Machine-learning estimates (not calculations):

We ran ML-r²SCAN on the (01-12) surface of Al3SiSe2 (P-3m1) and found that its work function is 4.37 eV.
We ran ML-GGA-PBEsol on the (21-31) trinickel phosphide surface (R-3c) and found that its work function is 4.91 eV.
When the (312) facet of RuCo6Si (ruthenium cobalt silicide) (Pm-3) is calculated with ML-r²SCAN, the work function is 4.60 eV.
When the (102) facet of Sr-La-Sc-Pd compound Sr4LaSc3Pd16 (P4/mmm) is calculated with ML-r²SCAN, the work function is 3.35 eV.